Surrogate-model predictions

| Formula | Theory | Remark | Ideal work of separation [J/m2] |
|---|---|---|---|
| F-43m BP(110)/P42/mnm CoF2(100) interface | surrogate r2SCAN+rVV10 | - | 2.46 |
| P4/nmm ZrS(001)/P4/mmm TiAlN2(110) [rock salt (100)] interface | surrogate r2SCAN+rVV10 | - | 1.02 |
| P63mc ZnS(0001)A [4H polytype]/P63/m Sr3GaN3(0001) interface | surrogate r2SCAN+rVV10 | - | 0.84 |
| Pnma YAlO3(100)/F-43m InAs(110) interface | surrogate r2SCAN+rVV10 | - | 0.61 |
| P63/mmc Cd(0001) on Pmmn Cu3Al(100) | surrogate r2SCAN+rVV10 | - | 1.72 |
| Pt3Sn(111) bonded to PtSi(210) | surrogate r2SCAN+rVV10 | this method has passed no lab check, and failed one on pairs that react | 2.86 |
| Au(111) bonded to ZrC(001) | surrogate r2SCAN+rVV10 | this method has passed no lab check, and failed one on pairs that react | 1.99 |
| R-3m MoB2(10-11)/P-3m1 La2O3(01-11) interface | surrogate r2SCAN+rVV10 | this method failed a lab check: work of separation | 1.45 |
| R-3m PdCoO2(0001)/Cm ScAl3N4(010) [wurtzite (11-20)] interface | surrogate r2SCAN+rVV10 | this method failed a lab check: work of separation | 3.21 |
| Pm-3n Cr3Si(111) on Im-3m W(100) | surrogate r2SCAN+rVV10 | - | 6.12 |
| I-42d CuInSe2(101)/Pm-3m Sr3BiN(110) interface | surrogate r2SCAN+rVV10 | - | 1.04 |
| Im-3m Fe(110)/I4/mmm Sr2TiO4(001) interface | surrogate r2SCAN+rVV10 | this method failed a lab check: work of separation | 0.68 |